Output of a DFT surrogate for known or invented materials (not calculations):

1. Hf6Rh7 (R-3m, No. 166): ML-r²SCAN highest phonon frequency 242 cm-1